Q: What does ML-HSE06 give for CsSCN (cesium thiocyanate) (Pnma, no. 62)?
A: The predicted energy gap is 5.59 eV.